# Predictions of a model fitted to DFT for possibly hypothetical materials (not simulated directly)

[ML-r2SCAN] triclinic Au4HgLa2S10 (110) (P-1): E_surf = 0.36 J m⁻²
[ML-HSE06] tetragonal Cu2NaS2 (I4/mmm): predicted band gap = 0.00 eV
[ML-r2SCAN] orthorhombic BFrNa2S3 (Pmmn), neutral S-site vacancy, S-rich: E_form = 3.88 eV
[ML-r2SCAN] amorphous SiO2/HfO2 with a mixed-oxide dipole layer (50% Dy, 50% Ge) (remark: a learned potential made the glass; this method failed a lab check; the HfO2 is largely crystalline): threshold voltage shift ΔVth = -0.199 V
[ML-r2SCAN] triclinic CdO7Ti3 (P-1): predicted band gap = 2.91 eV
[ML-r²SCAN+rVV10] P3112 V6C5(0001) on Pnnm FeAs2(101), fit 2 (remark: this method failed a lab check): interface separation energy = 3.72 J m⁻²
[ML-r2SCAN] monoclinic BaK2O4Pb (P2/m): hole eff. mass = 2.71 mₑ
[ML-r2SCAN] ZnBe15O16 (P-4m2): formation enthalpy = -2.85 eV/atom
[ML-HSE06] NaCa4(BO3)3 (Ama2): high-frequency relative permittivity = 2.88
[ML-HSEsol] monoclinic AgLuRb2Se3 (C2/m): formation enthalpy = -1.40 eV/atom
[an ML model of a dielectric-dependent hybrid with spin–orbit coupling] Pb0.5Ca0.5SnO3–BaGe0.75Sn0.25O3 heterointerface grown on Sr0.5Pb0.5Zr0.5Sn0.5O3(001) (remark: this method failed a lab check): conduction band step from the first layer to the second layer = -2.17 eV
[ML-HSE06] amorphous Ta57Sb28Sr15 oxynitride with 15% N (remark: a learned potential made the glass): predicted band gap including tail states = 3.66 eV
[ML-r²SCAN+rVV10] ScLaOx glass (Sc:La = 82:18) (remark: a learned potential made the glass): E-modulus = 123 GPa
[an ML model of the study of adsorption in HSE06 (starting from r²SCAN's structures)] cubic Bi2Pd (111) (Fd-3m): ΔE_S* (HSE06) = -0.15 eV
[ML-r2SCAN] rhombohedral ordered Sc0.5Al0.5TiMo2N2 (R-3): plasma energy = 3.08 eV
[ML-r2SCAN] largely disordered Cd3Al in contact with a-HfO2 (remark: a learned potential made the glass; this method failed a lab check): gate electrode EWF = 3.66 eV
[ML-r²SCAN+rVV10] orthorhombic CaORb2Se (Ibam): bulk elastic modulus = 27.8 GPa
[ML-r²SCAN+rVV10 with HSE06 band edges] P42/nmc HfO2(100) on I4/mmm Bi2O2Se(103): valence band step from the substrate to the film = -1.99 eV
[ML-HSE06] Na2CdSnO4 (C2): predicted band gap = 2.90 eV
[ML-r²SCAN with hybrid band edges] a-Ga0.6P0.4O1.9/1L MoSe2 interface (remark: a learned potential made the glass; this method failed a lab check): conduction band step from the semiconductor to the insulator = 0.80 eV
[an ML model of the study of adsorption in HSE06+D4 (starting from r²SCAN's structures)] monoclinic IrMn3 (113) (P21/m): F* adsorption energy ΔE_ads (hybrid DFT, HSE06+D4) = -1.32 eV
[ML-r2SCAN] rhombohedral AlBaC (10-11) (R-3m): work function = 2.37 eV
[ML-r²SCAN+rVV10] orthorhombic Ru2Si(001)/trigonal Ge2Sb2Te5(0001) (remark: this method failed a lab check): interface separation energy = 1.56 J m⁻²
[ML-HSE06 with spin–orbit coupling] AlP0.4375As0.5625–In0.0625Al0.9375As0.75P0.25 heterointerface grown on Al0.1875Ga0.8125As(001) (remark: this method failed a lab check): valence band step from the second layer to the first layer = -0.10 eV
[ML-HSE06] tetragonal O9Sn2Sr5 (P42/mnm): predicted band gap = 4.38 eV
[ML-r²SCAN+rVV10 with HSE06 band edges] orthorhombic Ge2ON2(100)/rhombohedral CuRhO2(01-12): valence band step from the substrate to the film = -1.50 eV
[ML-r2SCAN] hexagonal Ga3Y3Zr2 (0001) (P63/mcm): E_surf = 1.36 J m⁻²
[ML-r²SCAN with HSE06's shift] Se0.67Te0.18In0.09As0.06 glass (remark: a learned potential made the glass; this method failed a lab check): predicted band gap energy by the Tauc method = 1.01 eV
[ML-HSE06] Se0.36Te0.29Ge0.16Sb0.11Ga0.08 glass (remark: a learned potential made the glass): predicted Eg excluding tail states = 1.69 eV
[ML-r2SCAN] PtO2 (C2/c): average lattice thermal conductivity κL at 300 K without isotope scattering (Boltzmann transport equation, r2SCAN) = 101 W/(m K)
[ML-HSE06 with spin–orbit coupling] InAs–InP0.8125As0.1875 heterointerface grown on In0.875Al0.125As(001) (remark: this method failed a lab check): conduction band step from the first layer to the second layer = 0.38 eV
[ML-HSE06] monoclinic CdCl6Mg2 (C2/m): high-frequency relative permittivity = 2.91